Estimates, from a fitted model

ML-estimated refractive index n
Li₃NiC₂IO₆ is 1.68
CsBiS₂O₂₀H₂₄ (#205) is 1.52
RbTlV2Se6 is 2.95
Na₂CaGeO₄ is 1.64
K₂Ga₂Sb₂O₇ is 1.79
TmNiH₃SO₇ is 1.70
I₂O₇ is 1.98
BaAgF₃ is 1.57
SrFe(PtO₃)₂ is 2.73
PH₄O₄F is 1.44
Sc₄Cr₂W₄O₁₇ is 2.40
MgNi₂As₂H₄Se₁₀ is 2.88
La₂SeCl₄ is 2.08
Pb₀.₁₀₃₂Ba₀.₄₁₂₈Cd₀.₃₉₈Sr₀.₀₈₅F₂ is 1.56
Li₂Ni₃SnF₁₂ is 1.48
KAlTiO₄ is 1.67
K₁₄Cd₂SO₁₂ is 1.62
Ge₂.₉₅Si₀.₀₅Bi₂O₉ is 1.98
Ba3W0.9Te0.1NbO8.5 is 2.09
Pb0.66Sr0.34F2 is 1.67
K₃Mn₂In₃S₈ is 2.13
LiAl₀.₀₆Fe₀.₉₄Si₂O₆ is 1.80
SrH₂CBrO₃ is 1.70
BaSn(VO₄)₂ is 1.89